compound & space group & functional & refractive index at 589 nm (across c) \\
\hline
Cl6 Cu4 Hg4 Li12 O13 & #139 & ML-r2SCAN+rVV10 shifted to the HSE06 gap & 2.27 \\
N1 O1 Tm1 Zn1 & #186 & ML-r2SCAN shifted to the HSE06 gap & 2.35 \\
Cl8 Cu1 Os1 Rb2 & #156 & ML-r2SCAN+rVV10 shifted to the HSE06 gap & 2.12 \\
Hg1 K2 Se4 Si1 & #121 & ML-r2SCAN+rVV10 shifted to the HSE06 gap & 2.47 \\
RbCoO2 & P63/mmc & ML-r2SCAN+U shifted to the HSE06 gap & 2.30 \\
Ge1 O4 U1 & #88 & ML-r2SCAN+U shifted to the HSE06 gap & 2.08 \\
F6 Ga1 Mg1 Na1 & #150 & ML-r2SCAN+U shifted to the HSE06 gap & 1.40 \\
ordered Cl3.5I0.5P5 & #162 & ML-r2SCAN shifted to the HSE06 gap & 2.34 \\
Ag1 F6 Rh1 Sr1 & #102 & ML-r2SCAN shifted to the HSE06 gap & 1.65 \\
Mg2 S3 Sn1 & #164 & ML-r2SCAN shifted to the HSE06 gap & 3.18 \\
Rb2OsBr6 & I4/mmm & ML-r2SCAN+rVV10 shifted to the HSE06 gap & 2.19 \\
FrZrZn2Mo4O14 & R-3m & ML-r2SCAN+U shifted to the HSE06 gap & 2.24 \\